Estimated by a model fitted to DFT

{"compound": "C2/m As2Te3(100) with a Pm-3m RuAl(110) overlayer", "method": "surrogate r2SCAN+rVV10", "remark": "this method failed a lab check: work of separation", "work of separation (WoS) [J m⁻²]": 1}
{"compound": "Pm-3m ScPd3(110) with a Fm-3m Ac(111) overlayer", "method": "surrogate r2SCAN+rVV10", "work of separation (WoS) [J m⁻²]": 3.4}
{"compound": "R-3c Zr3O(10-11) on P63mc ZnO(11-20)", "method": "surrogate r2SCAN+rVV10", "remark": "this method failed a lab check: work of separation", "work of separation (WoS) [J m⁻²]": 3.6}
{"compound": "Cmce Bi2TeO6(010) with a Cmcm ZrSi2(001) overlayer", "method": "surrogate r2SCAN+rVV10", "remark": "this method failed a lab check: work of separation", "work of separation (WoS) [J m⁻²]": 3}
{"compound": "ZrSiO4(101) (zircon structure) covered by Nb(110)", "method": "surrogate r2SCAN+rVV10", "remark": "this method failed a lab check: a work of adhesion's change between two substrates", "interfacial cleavage energy [J m⁻²]": 1.8}
{"compound": "SnO(001) (litharge structure) covered by Y(0001)", "method": "surrogate r2SCAN+rVV10", "remark": "this method failed a lab check: a work of adhesion's change between two substrates", "interfacial cleavage energy [J m⁻²]": 1.1}
{"compound": "C2/c Cu6Sn5(100) with a Fm-3m Cu(110) overlayer", "method": "surrogate r2SCAN+rVV10", "work of separation (WoS) [J m⁻²]": 2.5}
{"compound": "P4/nmm LaOF(101) with a Fm-3m Tl2PtCl6(111) overlayer", "method": "surrogate r2SCAN+rVV10", "work of separation (WoS) [J m⁻²]": 0.5}
{"compound": "P-3m1 SrZn2As2(10-11) with a P63/mmc Hf(0001) overlayer", "method": "surrogate r2SCAN+rVV10", "remark": "this method failed a lab check: work of separation", "work of separation (WoS) [J m⁻²]": 1.9}
{"compound": "Si2N2O(110) (sinoite structure) covered by Cd(0001)", "method": "surrogate r2SCAN+rVV10", "remark": "this method failed its lab check", "interfacial cleavage energy [J m⁻²]": 0.9}
{"compound": "I4/mmm VNi3(101) on I4/m Hf5Te4(100)", "method": "surrogate r2SCAN+rVV10", "work of separation (WoS) [J m⁻²]": 2.1}
{"compound": "Pm-3m K3AuO(100) on I41/a SrMoO4(112)", "method": "surrogate r2SCAN+rVV10", "work of separation (WoS) [J m⁻²]": 0.5}
{"compound": "Fm-3m Au(111) on Pmmn Ag3Sn(100)", "method": "surrogate r2SCAN+rVV10", "work of separation (WoS) [J m⁻²]": 2.3}
{"compound": "P63/mmc Co(0001) with a Pa-3 PdAs2(110) overlayer", "method": "surrogate r2SCAN+rVV10", "work of separation (WoS) [J m⁻²]": 2.5}
{"compound": "Fd-3m ZnAl2O4(110) with a Cmcm Sr2Ta2O7(010) overlayer", "method": "surrogate r2SCAN+rVV10", "work of separation (WoS) [J m⁻²]": 1.2}
{"compound": "I-4 Zr3Te(110) with a Pm-3m LuPd(110) overlayer", "method": "surrogate r2SCAN+rVV10", "work of separation (WoS) [J m⁻²]": 2.9}
{"compound": "Immm K2PtS2(001) with a Pnma SrSnO3(010) overlayer", "method": "surrogate r2SCAN+rVV10", "work of separation (WoS) [J m⁻²]": 0.6}
{"compound": "P63/mmc Dy(0001) on Pnma Ni2Ge(100)", "method": "surrogate r2SCAN+rVV10", "work of separation (WoS) [J m⁻²]": 3.3}
{"compound": "Pnnm CaCl2(110) with a Fm-3m Rh(110) overlayer", "method": "surrogate r2SCAN+rVV10", "remark": "this method failed a lab check: work of separation", "work of separation (WoS) [J m⁻²]": 0.7}
{"compound": "P-3m1 BaMg2P2(10-11) with a Pna21 BiInO3(110) overlayer", "method": "surrogate r2SCAN+rVV10", "work of separation (WoS) [J m⁻²]": 1}
{"compound": "P63/mmc BN(0001) on Fm-3m KBr(100)", "method": "surrogate r2SCAN+rVV10", "work of separation (WoS) [J m⁻²]": 0.2}
{"compound": "Pnma Ni3B(011) on P6/mmm ThNi2(10-11)", "method": "surrogate r2SCAN+rVV10", "work of separation (WoS) [J m⁻²]": 3.9}
{"compound": "P63/mmc Os(0001) with a P63/mmc Pm(0001) overlayer", "method": "surrogate r2SCAN+rVV10", "work of separation (WoS) [J m⁻²]": 4}
{"compound": "Pm-3m KNiF3(100) on C2/m Gd3BiO3(100)", "method": "surrogate r2SCAN+rVV10", "work of separation (WoS) [J m⁻²]": 1}